Surrogate-model predictions

| Compound | Functional | Remark | Work of separation [J/m²] |
|---|---|---|---|
| hexagonal Ru₂B₃(101̄2)/orthorhombic PdSi(101) | surrogate r²SCAN+rVV10 | - | 3.17 |
| CsCl-type HoMg(100)/rhombohedral LaAlO₃(011̄2) | surrogate r²SCAN+rVV10 | this method failed a lab check: work of separation | 2.2 |
| hexagonal InN(112̄0)/cubic CdS(100) | surrogate r²SCAN+rVV10 | - | 1.48 |
| 3C-Ag(111)/D03 Fe₃Si(110) | surrogate r²SCAN+rVV10 | - | 2.56 |
| Ta₂O₅(110)–Hf(0001) interface | surrogate r²SCAN+rVV10 | this method failed a lab check: a work of adhesion's change between two substrates | 2.52 |
| NaCl-type PaAs(100)/cubic SrTiO₃(100) | surrogate r²SCAN+rVV10 | this method failed a lab check: work of separation | 2.36 |
| Pm-3m YB6(110) on R-3 MnTiO3(01-12) | surrogate r²SCAN+rVV10 | this method failed a lab check: work of separation | 2.08 |
| D019 Ti₃Al(101̄0)/hexagonal Hf(101̄1) | surrogate r²SCAN+rVV10 | - | 4 |
| cubic YP(100)/CsCl-type YAg(100) | surrogate r²SCAN+rVV10 | - | 1.75 |
| cubic YZn(110)/rhombohedral Al₂O₃(011̄2) | surrogate r²SCAN+rVV10 | this method failed a lab check: work of separation | 1.52 |
| P63/mmc Lu(10-10) on I-42m Cu2HgGeS4(001) | surrogate r²SCAN+rVV10 | this method failed a lab check: work of separation | 3.64 |
| cubic TmMg(100)/tetragonal Hf₂Si(101) | surrogate r²SCAN+rVV10 | - | 2.77 |
| hexagonal MoP(101̄1)/CrSi2-type TaGe₂(101̄1) | surrogate r²SCAN+rVV10 | - | 2.89 |
| cubic Ca(111)/tetragonal Ti₅Si₄(001) | surrogate r²SCAN+rVV10 | - | 2 |
| orthorhombic Ba₂ZnBi₂(011)/hexagonal CaIn₂P₂(0001) | surrogate r²SCAN+rVV10 | - | 1.38 |
| hexagonal ScB₂(112̄0)/tetragonal CuGaSe₂(103) | surrogate r²SCAN+rVV10 | this method failed a lab check: work of separation | 1.94 |
| V-terminated VB₂(0001)–La(001) interface | surrogate r²SCAN+rVV10 | this method has passed no lab check, and failed one on pairs that react | 2.83 |
| tetragonal CoPt(001)/orthorhombic HfGeTe₄(010) | surrogate r²SCAN+rVV10 | this method failed a lab check: work of separation | 2.06 |
| hexagonal WB₂(0001)/hexagonal Mg(0001) | surrogate r²SCAN+rVV10 | - | 3.41 |
| P42/nmc HfO2(100) on Fm-3m Li2Se(111) | surrogate r²SCAN+rVV10 | - | 1.36 |
| rhombohedral Sb(0001)/face-centered cubic Pt(100) | surrogate r²SCAN+rVV10 | - | 2.55 |
| cubic Laves phase NdMg₂(111)/t-ZrO₂(101) | surrogate r²SCAN+rVV10 | this method failed a lab check: work of separation | 1.48 |
| tetragonal MnIr(101)/β-Ta₂N(112̄1̄) | surrogate r²SCAN+rVV10 | - | 4.24 |
| tetragonal Co₂B(101)/rhombohedral MgAl₂Se₄(0001) | surrogate r²SCAN+rVV10 | this method failed a lab check: work of separation | 0.59 |